Surrogate-model predictions

- Pnma Co2Si(101) on P-6m2 WC(10-10): estimated r2SCAN+rVV10 work of separation per unit area 4.74 J/m^2
- orthorhombic PdGe(011) on an orthorhombic NbB(111) substrate: estimated r2SCAN+rVV10 work of separation per unit area 2.99 J/m^2
- bcc Nb(111) on a TaN(10-11) (P-62m) substrate: estimated r2SCAN+rVV10 work of separation per unit area 3.83 J/m^2
- tetragonal Ba3SiO5(001) on a SiO2(100) (I-42d) substrate: estimated r2SCAN+rVV10 work of separation per unit area 1.76 J/m^2
- tetragonal TiAl3(101) on an orthorhombic GaO2H(100) substrate: estimated r2SCAN+rVV10 (remark: this method failed a lab check: work of separation) work of separation per unit area 1.67 J/m^2
- P42/nmc ZrO2(100) on P21/m HfS3(001): estimated r2SCAN+rVV10 work of separation per unit area 0.62 J/m^2
- trigonal Co2AlSi2(0001) on a cubic KBr(100) substrate: estimated r2SCAN+rVV10 (remark: this method failed a lab check: work of separation) work of separation per unit area 0.36 J/m^2
- orthorhombic FeAl6(001) on a tetragonal MoSi2(101) substrate: estimated r2SCAN+rVV10 work of separation per unit area 2.96 J/m^2
- fcc Pt(111) on an antifluorite Li2O(111) substrate: estimated r2SCAN+rVV10 (remark: this method failed a lab check: work of separation) work of separation per unit area 0.9 J/m^2
- orthorhombic CuTe(001) on a tetragonal Cu2ZnGeSe4(101) substrate: estimated r2SCAN+rVV10 (remark: this method failed a lab check: work of separation) work of separation per unit area 0.23 J/m^2
- CuZn(110) on a TaSi2(0001) (C40 type) substrate: estimated r2SCAN+rVV10 (remark: this method has passed no lab check, and failed one on pairs that react) interface separation energy 3.13 J/m^2
- B2 HoRh(110) on a TaN(10-10) (P-6m2) substrate: estimated r2SCAN+rVV10 work of separation per unit area 2.75 J/m^2
- hexagonal Ta2AlC(0001) on an ilmenite-type CaSnO3(0001) substrate: estimated r2SCAN+rVV10 (remark: this method failed a lab check: work of separation) work of separation per unit area 2.4 J/m^2
- cubic ZrRu(111) on a hexagonal Sc5Si3(0001) substrate: estimated r2SCAN+rVV10 work of separation per unit area 4.52 J/m^2
- cubic LaNi2(100) on an orthorhombic NiGe(101) substrate: estimated r2SCAN+rVV10 work of separation per unit area 2.91 J/m^2
- orthorhombic AuSn4(010) on a cubic TaN(100) substrate: estimated r2SCAN+rVV10 work of separation per unit area 1.17 J/m^2